* tetragonal LaOCl(001)/tetragonal CuBSe2(103) interface: ML-r2SCAN+rVV10 (remark: this method failed a lab check) work of separation 0.28 J/m^2
* hexagonal Ti3Se4(10-10)/tetragonal InGaSb2(100) [zincblende (110)] interface: ML-r2SCAN+rVV10 (remark: this method failed a lab check) work of separation 0.87 J/m^2
* B2 ThTe(110)/cubic Si(111) interface: ML-r2SCAN+rVV10 (remark: this method failed a lab check) work of separation 2.13 J/m^2
* tetragonal WSi2(101)/trigonal BaMg2Bi2(10-11) interface: ML-r2SCAN+rVV10 (remark: this method failed a lab check) work of separation 1.08 J/m^2
* I-4 Ni3P(100) on Fm-3m CaF2(110): ML-r2SCAN+rVV10 (remark: this method failed a lab check) work of separation 0.73 J/m^2
* MAX-phase V2GaC(0001)/cubic PbSe(110) interface: ML-r2SCAN+rVV10 (remark: this method failed a lab check) work of separation 2.70 J/m^2
* orthorhombic CrB(010)/trigonal SrSb2O6(11-20) interface, fit 2: ML-r2SCAN+rVV10 (remark: this method failed a lab check) work of separation 3.17 J/m^2
* hexagonal AlN(10-10)/monoclinic LaTaO4(100) interface: ML-r2SCAN+rVV10 (remark: this method failed a lab check) work of separation 1.91 J/m^2
* C2/m Nb2Se(001) on Pm-3m BaSnO3(110): ML-r2SCAN+rVV10 (remark: this method failed a lab check) work of separation 1.40 J/m^2
* cubic Laves phase NdMg2(111)/tetragonal Hf3Ge2(100) interface: ML-r2SCAN+rVV10 (remark: this method failed a lab check) work of separation 2.53 J/m^2
* Pm-3n Cr3Si(100) on Fm-3m CaS(100), fit 2: ML-r2SCAN+rVV10 (remark: this method failed a lab check) work of separation 1.30 J/m^2
* B3 BeTe(100)/tetragonal CaMoO4(001) interface: ML-r2SCAN+rVV10 (remark: this method failed a lab check) work of separation 1.16 J/m^2
* P6/mmm BaAg5(0001) on Im-3m W(110): ML-r2SCAN+rVV10 (remark: this method failed a lab check) work of separation 2.74 J/m^2
* I-4 Cu2ZnGeTe4(100) on F-43m GaAs(110): ML-r2SCAN+rVV10 (remark: this method failed a lab check) work of separation 0.57 J/m^2
* body-centered cubic Li(111)/orthorhombic YBO3(100) interface: ML-r2SCAN+rVV10 (remark: this method failed a lab check) work of separation 1.39 J/m^2
* body-centered cubic K(110)/cubic CdTe(100) interface: ML-r2SCAN+rVV10 (remark: this method failed a lab check) work of separation 0.92 J/m^2
* hexagonal Pd2Ge(10-10)/cubic SrMg(100) interface, fit 4: ML-r2SCAN+rVV10 (remark: this method failed a lab check) work of separation 2.62 J/m^2
* orthorhombic CsS(101)/rhombohedral Sb2Te2Se(0001) interface: ML-r2SCAN+rVV10 (remark: this method failed a lab check) work of separation 0.21 J/m^2
* bixbyite Ho2O3(100)/α-GaF3(10-14) interface: ML-r2SCAN+rVV10 (remark: this method failed a lab check) work of separation 2.13 J/m^2
* P6/mmm YSi2(11-20) on P42/mbc PdSe(001): ML-r2SCAN+rVV10 (remark: this method failed a lab check) work of separation 1.85 J/m^2
* orthorhombic MoO3(100)/trigonal MgI2(0001) interface: ML-r2SCAN+rVV10 (remark: this method failed a lab check) work of separation 0.16 J/m^2
* hexagonal Hf3Al3C5(0001)/cubic CuCl(110) interface: ML-r2SCAN+rVV10 (remark: this method failed a lab check) work of separation 1.94 J/m^2
* cubic C(111)/cubic Laves phase PrMg2(111) interface, fit 3: ML-r2SCAN+rVV10 (remark: this method failed a lab check) work of separation 4.58 J/m^2
* tetragonal TiGa3(112)/rhombohedral Bi2GeTe4(0001) interface: ML-r2SCAN+rVV10 (remark: this method failed a lab check) work of separation 0.73 J/m^2